Values estimated by a neural network for known or invented materials:

formula	symmetry	functional	result
TaCoAl	Pnma	ML-DFT-r2SCAN	transverse acoustic velocity 2.89 km/s
GdRu4P12	Im-3	ML-DFT-r2SCAN	Im ε_inter at ħω = 0.5 eV 15.8